A fitted model's guesses for known or invented materials

Task: estimate the ML-r2SCAN and r2SCAN+rVV10 result for AlCl4 (space group C2/m, no. 12).
Answer: electronic part of the relative permittivity (ε_el) 2.7